1. hexagonal WS2(0001)/antifluorite Na2O(111) heterojunction: ML-r²SCAN+rVV10 with HSE06 band edges valence offset (film less substrate) -0.3 eV